Crystal & Symmetry & Case & Functional & Remark & Result \\
\hline
GeN & C2/m & (100) surface & ML-r2SCAN meta-GGA & - & surface energy per unit area 0.19 J/m2 \\
tetragonal Ti$_{3}$Ni$_{2}$ & I4/mmm, no. 139 & - & ML-r2SCAN meta-GGA & - & plasma frequency 3.59 eV \\
monoclinic Tl$_{3}$P$_{2}$F$_{9}$ & C2, no. 5 & - & ML-r2SCAN+U+rVV10 & - & conduction-band effective mass 0.97 mₑ \\
ErSi on α-Ga$_{2}$O$_{3}$(11-20) & - & - & ML-r2SCAN with HSE06 band edges & this method failed a lab check; 4f levels left out & n-type SBH 0.16 eV \\
Cd3Si4PbO13 & Cc & - & ML-r2SCANh & - & static dielectric constant ε$_{0}$ 9.9 \\
body-centered tetragonal ZnO & - & (100) surface & ML-r2SCAN meta-GGA & - & surface energy per unit area 0.96 J/m2 \\
Hg2MgTe3 & Cc & Ag on Hg's site, in the growth that favours it most & ML-r2SCAN+rVV10 with HSE06 band edges & further charges may be stable & formation energy ΔE$_{f}$ with the Fermi level at the center of the bandgap 0.33 eV \\
P4/mmm CuAu(101) on P63/mmc Zr(10-11), fit 3 & - & - & ML-r2SCAN+rVV10 & this method failed a lab check & ideal work of separation 3.62 J/m2 \\